Ga₆La₅ in Cmmm, #65 by ML-r2SCAN meta-GGA → Debye temperature 246 K
ZnVMnIr in F-43m by ML-r2SCAN meta-GGA → Debye temperature 308 K
KZn2BO4 in I-42m by ML-r2SCAN meta-GGA → Debye temperature 510 K
TiCaB₄ in Cmmm, #65 by ML-r2SCAN meta-GGA → Debye temperature 1010 K
Ca₆SiBi₂ in P-62m, #189 by ML-r2SCAN meta-GGA → Debye temperature 250 K
Bi₂SnSc₆ in P-62m, #189 by ML-r2SCAN meta-GGA → Debye temperature 287 K
Pt₂In₂Al₂CaBa in F-43m, #216 by ML-r2SCAN meta-GGA → Debye temperature 195 K
GaV₆Ti₄C₂Se₈O in P-6m2, #187 by ML-r2SCAN meta-GGA → Debye temperature 408 K
PbK₄Cl₆ in R-3c, #167 by ML-r2SCAN+rVV10 → Debye temperature 200 K
CaP₂F₁₂ in P-1, #2 by ML-r2SCAN+rVV10 → Debye temperature 261 K
Cr2Pt9In in P4/mmm by ML-r2SCAN meta-GGA → Debye temperature 287 K
Ag₂ScSe₄ in C2/c, #15 by ML-r2SCAN meta-GGA → Debye temperature 200 K
NiGe₅Te₅S₃ in C2/m, #12 by ML-r2SCAN+rVV10 → Debye temperature 205 K
Nd₄Mn₂Sr₂BaO₁₄ in Cmc2₁, #36 by ML-r2SCAN+U → Debye temperature 416 K
Yb₂Fe₉P₇Pd₃ in P-6, #174 by ML-r2SCAN meta-GGA → Debye temperature 408 K
Bi₃NbTi₂ in P4/mmm, #123 by ML-r2SCAN meta-GGA → Debye temperature 219 K